crystal	space group	system	theory	remark	result
WMoSe2S2	P-6m2	V on W's site	ML-r2SCAN+rVV10 with HSE06 band edges	further charges may be stable	E(+1/0) - E_VBM 0.01 eV
Sc9Cr9Mo8Tc6	Fm-3m	-	ML-DFT (PBEsol)	-	bulk modulus B0 183 GPa
Fm-3m LiH(100) on Cmcm YBO3(100)	-	-	ML-r2SCAN+rVV10	this method failed a lab check	interface separation energy 1.02 J/m2
Zr2Si/diamond(111) Schottky junction	-	-	ML-r2SCAN meta-GGA	-	interface energy 3.09 J/m2
Ru(0001)/1L-InSe	-	-	ML-r2SCAN+rVV10 with HSE06 band edges	this method failed a lab check	n-type barrier height 0.46 eV
LaOsAg3	Pm-3m	-	ML-r2SCAN meta-GGA	-	plasma energy 3.84 eV
alpha-potassium aluminium hydride	-	v_H defect	ML-r2SCAN with HSE06 band edges	further charges may be stable	E(0/-1) - E_VBM 4.88 eV
orthorhombic SrMg4BeSn3P8	Cmc2_1, #36	-	ML-r2SCAN+rVV10	without LO-TO splitting	highest-frequency Γ mode without LO–TO splitting 476 cm⁻¹
P42/mnm MgSb2O6(001) on Pnma Sn2S3(001)	-	-	ML-r2SCAN+rVV10 with HSE06 band edges	-	barrier height for holes going from the film to the substrate -2.29 eV
monoclinic TaAs2(10-1) on top of cubic La2Hf2O7(110)	-	-	ML-r2SCAN+rVV10	this method failed a lab check	interface separation energy 0.67 J/m2
monoclinic lithium gold titanium oxide (LiAu3Ti2O6)	C2/m, #12	(001) surface, from the bulk band edges	ML-HSE06 hybrid DFT	-	VBM depth below vacuum 4.76 eV
Rb2MgO2	Ibam	-	ML-r2SCAN meta-GGA	-	bulk modulus B0 42.2 GPa
triclinic C20H20N4	P-1, #2	temperature: 300	ML-r2SCAN meta-GGA	-	mean κ_lat at 300 K with no phonon–isotope scattering (r2SCAN phonon BTE) 2.19 W m⁻¹ K⁻¹
amorphous Ta82Ba11Nb7 oxide	-	-	ML-r2SCAN+rVV10	a learned potential made the glass	E_form -3.08 eV/atom
hexagonal barium strontium silicide (Ba2Sr3Si7)	P-62m, #189	-	ML-r2SCAN meta-GGA	-	G 31.9 GPa
triclinic Zn3Ni2Sb2O10	P1, #1	-	ML-r2SCAN+U	-	G 72 GPa
monoclinic HfZrSeS5	Pm, #6	-	ML-HSE06 hybrid DFT	-	high-frequency dielectric constant ε∞ 6.87
monoclinic zirconium bismuth sulfide (Zr3Bi2S2)	C2/m, #12	(001) surface	ML-RPBE	-	adsorption energy of CO calculated with the RPBE functional -0.55 eV
(010)-oriented orthorhombic HfZrP2S2 surface	Imm2, #44	-	ML-r2SCAN meta-GGA	-	WF 5.00 eV
In0.3125Ga0.6875Sb/Zn0.8125Mg0.1875Te on a (110) GaSb substrate	-	-	ML-HSE06 + SOC	this method failed a lab check	barrier height for electrons going from the first layer to the second layer 0.70 eV
monoclinic Ca4CdPd2RhO12	C2/m, #12	-	ML-r2SCAN meta-GGA	-	bulk modulus B0 142 GPa
In0.875Ga0.125As0.75P0.25/CdS0.25Se0.6875Te0.0625 on InP(110)	-	-	ML-HSE06 + SOC	this method failed a lab check	barrier height for holes going from the first layer to the second layer 0.68 eV
MoCo3B4	Pm	-	ML-r2SCAN meta-GGA	-	formation energy -0.29 eV/atom
monoclinic Ta2O3(SeO3)2	P2_1/c, #14	-	ML-r2SCAN+rVV10	-	estimated band-gap energy 3.64 eV